{"formula": "Cmc21 Ge2ON2(110) on F-43m InP(111)A, fit 3", "xc": "ML-r2SCAN+rVV10 with HSE06 band edges", "valence offset (film less substrate) [eV]": -1.9}
{"formula": "In0.75Ga0.25As0.1875P0.8125/In0.25Ga0.75As0.25Sb0.75 heterostructure, pseudomorphic on InP(001)", "xc": "ML-HSE06 with spin–orbit coupling", "remark": "this method failed a lab check", "hole barrier from the first layer into the second [eV]": -1.0}
{"formula": "Ga3Zr electrode on alumina", "xc": "ML-r2SCAN meta-GGA", "remark": "a learned potential made the glass", "unrelaxed work of separation [J/m²]": 0.8}
{"formula": "C2/m CuAl(10-1) on P2/c InNbO4(110)", "xc": "ML-r2SCAN+rVV10", "remark": "this method failed a lab check", "work of separation [J/m²]": 1.8}
{"formula": "MnCoRh6", "sg": "R3", "xc": "ML-r2SCAN meta-GGA", "plasma frequency [eV]": 3.8}
{"formula": "lanthanum scandate (010) covered by calcium(001)", "xc": "ML-r2SCAN+rVV10", "remark": "this method failed a lab check", "work of separation [J/m²]": 2.0}
{"formula": "MoNb2Te4", "sg": "Cm, monoclinic", "xc": "ML-r2SCAN+rVV10", "estimated band gap [eV]": 0.0}
{"formula": "NbAgTeO6", "sg": "C2/c, monoclinic", "case": "at 300 K", "xc": "ML-r2SCAN meta-GGA", "isotopically pure lattice thermal conductivity [W/(m K)]": 1.9}
{"formula": "Cu(111) on B-ended AlB2(0001) (aluminium diboride structure)", "xc": "ML-r2SCAN+rVV10", "remark": "this method failed a lab check", "work of separation [J/m²]": 3.3}
{"formula": "ScTl5S4", "sg": "C2/m, monoclinic", "xc": "ML-r2SCAN meta-GGA", "electronic permittivity by r2SCAN": 10}
{"formula": "ordered Mg0.5Cd0.5GeAs2", "sg": "I-4, tetragonal", "case": "zinc interstitial (Zn_i)", "xc": "an ML model of the study of a defect (r2SCAN+rVV10, against HSE06's band edges)", "remark": "further charges may be stable", "defect's formation energy in mid-gap, under the growth that favours it [eV]": 2.0}
{"formula": "Ca10BaH4N6", "sg": "I-42m, tetragonal", "xc": "ML-r2SCAN meta-GGA", "static dielectric constant": 20}